# Output of a DFT surrogate (not first-principles results)

[an ML model of an optimally tuned hybrid with spin-orbit coupling] C4H6O2N2 (Pc): estimated energy band gap = 8.08 eV
[an ML model of a dielectric-dependent hybrid + spin-orbit coupling] interface of LaScO3 with KTaO3 grown on CaTiO3(001) (remark: this method failed a lab check): conduction band offset Ec(KTaO3) − Ec(LaScO3) = -2.72 eV
[ML-DFT (r2SCAN)] Hf4NiZn (P4/mmm): bulk modulus K = 127 GPa
[an ML model of a learned potential] a-Ga10Si20Te70: mass density = 4.66 g/cm³
[ML-DFT (r2SCAN)] O40Sr4Ta25 (P2/m): shear modulus = 101 GPa
[ML-r²SCAN, quasi-harmonic to first order] AlSn9Y8Zn5 (P31m): αV/3 at 300 K (r2SCAN) = 13.2 ×10⁻⁶ K⁻¹
[ML-r²SCAN+rVV10] a-Ge41Se49Te10 (remark: a learned potential made the glass): mass density = 4.67 g/cm³
[ML-DFT (r2SCAN)] amorphous Fe71P16Co13 (remark: a learned potential made the glass): formation energy = -0.08 eV atom⁻¹
[ML-RPBE] FeS5Sm2Sr(112) surface (I4/mcm): energy of hydrogen adsorption with the revised Perdew–Burke–Ernzerhof (RPBE) functional = -0.15 eV
[ML-DFT (r2SCAN)] Hf5P4 (P-3m1), (0001) surface: specific surface energy = 1.60 J/m^2
[ML-r²SCAN+rVV10] amorphous 40.8In2O3-35.2ZnO-23.9GeO2 (mol%) (remark: a learned potential made the glass): mass density = 6.22 g/cm³
[ML-DFT (r2SCAN)] CrGaO6W (P-31c): average electron effective mass = 1.75 m_0
[ML-DFT (r2SCAN)] Sc12NbSe8N5 (P6/mmm), neutral N vacancy, N-rich: ΔEf = 4.38 eV
[ML-HSE06 + spin-orbit coupling] interface of AlGaN (Al content 25%) with In0.1875Al0.5625Ga0.25N grown on Al0.625Ga0.375N(0001) (remark: this method failed a lab check): valence band offset Ev(Al0.25Ga0.75N) − Ev(In0.1875Al0.5625Ga0.25N) = -0.06 eV
[ML-r²SCAN+rVV10] C13H15FZr2O3 (P-1): hole eff. mass = 8.5 m_0
[ML-r²SCAN+rVV10 with HSE06 band edges] CuAu(110) (P4/mmm)/HfZrO4(001) (P-1) [baddeleyite (001)], lattice match 2 (remark: this method failed a lab check): electron injection barrier = 1.54 eV
[ML-DFT (r2SCAN)] Ca5HgSe6 (C2/m) (remark: without LO-TO splitting): highest Γ-point phonon frequency = 228 1/cm
[ML-hybrid DFT (HSE06)] KAlGe2O6 (C2/c), N on O's site (remark: further charges may be stable): acceptor level (0/−1) above Ev = 2.42 eV
[ML-hybrid DFT (HSE06)] BaFNO3 (R32): estimated energy band gap = 5.30 eV
[ML-DFT (r2SCAN)] Mn3Zr4 (P6/mmm): bulk modulus K = 82 GPa
[ML-DFT (r2SCAN)] RaMoSe3 (C2/m): electronic contribution to the dielectric constant from r2SCAN = 10.7
[ML-hybrid DFT (HSE06)] Cu2LaPSe4 (I-4): high-frequency dielectric constant ε∞ = 9.1
[ML-HSE06 + spin-orbit coupling] interface of InGaAs (In content 62.5%) with ZnCdSe (Zn content 6.25%) grown on Cd0.6875Mg0.3125Se(001) (remark: this method failed a lab check): conduction band offset Ec(Zn0.0625Cd0.9375Se) − Ec(In0.625Ga0.375As) = 0.22 eV
[ML-r²SCAN+rVV10] CdNpO6Ra2 (Fm-3m): bulk modulus K = 122 GPa